Q: What does ML-r²SCAN+rVV10 give for Li3TlGa2O6 [#36]?
A: The cohesive energy is 4.44 eV/atom.

Q: What does ML-r2SCAN give for Au4Rh2NiAg [#160]?
A: The longitudinal sound speed is 3.82 km/s.

Q: What does ML-r²SCAN+rVV10 give for Rb3HI2 [#164]?
A: The electron mass (in the ab plane) is 0.48 m_e.

Q: What does ML-r2SCAN give for a neutral In vacancy in Ge4In3Al [P4/mmm]?
A: The change of the net moment by a vacancy is 0.000 μB.